Surrogate-model predictions

| formula | method | remark | ideal work of separation (W_sep) [J m-2] |
|---|---|---|---|
| Cr5B3(001)/TaRu(110) junction | estimated r2SCAN+rVV10 | - | 5.82 |
| Fm-3m Ac(110) on I41/amd ScVO4(101) | estimated r2SCAN+rVV10 | this method failed a lab check: work of separation | 1.66 |
| HoMg(110)/Sr3BiN(110) junction | estimated r2SCAN+rVV10 | this method failed a lab check: work of separation | 1.03 |
| Ti3SiC2(0001)/LiC(112) junction | estimated r2SCAN+rVV10 | this method failed a lab check: work of separation | 2.7 |
| Pnma NiGe(101) on R-3m Sr2NBr(0001) | estimated r2SCAN+rVV10 | this method failed a lab check: work of separation | 0.41 |
| Ca(111)/CuGaSe2(110) junction | estimated r2SCAN+rVV10 | this method failed a lab check: work of separation | 1.76 |
| HfTe2(0001)/Sb(0001) junction | estimated r2SCAN+rVV10 | - | 0.28 |
| Im-3m W(100) on Pm-3m VRh3(110) | estimated r2SCAN+rVV10 | - | 5.87 |
| VB(010)/cubic ZrO2(110) junction | estimated r2SCAN+rVV10 | this method failed a lab check: work of separation | 2.46 |
| tetragonal YSi2(101)/CaP(10-10) junction | estimated r2SCAN+rVV10 | this method failed a lab check: work of separation | 1.75 |
| TiSb2(101)/1T'-MoTe2(001) junction | estimated r2SCAN+rVV10 | - | 0.53 |
| I41/amd Sn(110) on Pm-3m Cu3Au(110) | estimated r2SCAN+rVV10 | - | 2.09 |